MoC (10-10) (P-6m2) contact on CaNb2O6 (110) (Pbcn)
functional: ML-r2SCAN+rVV10 with HSE06 band edges
remark: this method failed a lab check
n-type barrier height: 1.65 eV